Surrogate-model predictions

Within surrogate r2SCAN+rVV10, P-6m2 ZrTe(10-10) on P63/mmc Ti3AlC2(0001) is found to have a work of separation of 2.7 J m⁻².

CuPd(110) on NiSi(111) (MnP structure) was studied in surrogate r2SCAN+rVV10 (remark: this method has passed no lab check, and failed one on pairs that react), where its work of separation equals 3.5 J m⁻².